Estimates from a network trained on simulations for possibly hypothetical materials

ML-r2SCAN+U run on orthorhombic Sr2MnZr2O7 (strontium manganese zirconium oxide) (Cmme), (010) surface finished: isotropic surface stress f (tensile positive) = 1.0 N/m
ML-r2SCAN run on tetragonal Sm2InGe2 (samarium indium germanide) (P4/mbm), (101) surface finished: isotropic surface stress f (tensile positive) = 1.0 N/m
ML-r2SCAN run on hexagonal Y3Ga5Si (yttrium gallium silicide) (P-62m), (10-10) surface finished: isotropic surface stress f (tensile positive) = 1.6 N/m
ML-r2SCAN run on hexagonal SnAl2C (tin aluminum carbide) (P63/mmc), (10-10) surface finished: isotropic surface stress f (tensile positive) = 1.3 N/m
ML-r2SCAN+rVV10 run on tetragonal BiSrO2F (P4/nmm), (001) surface finished: isotropic surface stress f (tensile positive) = 0.2 N/m
ML-r2SCAN run on LaMgSi (I4/mmm), (101) surface finished: isotropic surface stress f (tensile positive) = 0.9 N/m
ML-r2SCAN run on RbTi2H2F11 (P-1), (001) surface finished: isotropic surface stress f (tensile positive) = 0.1 N/m
ML-r2SCAN run on monoclinic ScY2RuO6 (scandium yttrium ruthenium oxide) (P21/c), (001) surface finished: isotropic surface stress f (tensile positive) = 0.8 N/m